Surrogate-model predictions

We ran surrogate r²SCAN+rVV10 on Fm-3m Pt(110) on R-3m HgIn(10-14) and found that its interface separation energy is 3.36 J/m2. When Fe2O3 (01-12) [R-3c] with a GdNbO4 (010) [C2/c] overlayer is calculated with surrogate r²SCAN+rVV10, the interface separation energy is 1.91 J/m2. We ran surrogate r²SCAN+rVV10 on AlAs (110) [F-43m] with a HfGe2 (021) [Cmcm] overlayer (remark: this method failed a lab check: work of separation) and found that its interface separation energy is 0.91 J/m2. We ran surrogate r²SCAN+rVV10 on Y2Ti2O7 (110) [Fd-3m] with a Mo3Ga (100) [Pm-3n] overlayer (remark: this method failed a lab check: work of separation) and found that its interface separation energy is 1.74 J/m2. When CaSb2O6 (10-11) [P-31m] with a Ti3Se4 (10-10) [P6_3/m] overlayer is calculated with surrogate r²SCAN+rVV10 (remark: this method failed a lab check: work of separation), the interface separation energy is 2.25 J/m2. When P4/mbm Ta3B2(110) on Fm-3m Au(111) is calculated with surrogate r²SCAN+rVV10, the interface separation energy is 4.18 J/m2. When I4/mcm Cr5B3(001) on Cmc21 SrBi2Ta2O9(100) is calculated with surrogate r²SCAN+rVV10 (remark: this method failed a lab check: work of separation), the interface separation energy is 3.88 J/m2. We ran surrogate r²SCAN+rVV10 on MgPd (110) [Pm-3m] with a SrGa4 (103) [I4/mmm] overlayer and found that its interface separation energy is 1.86 J/m2.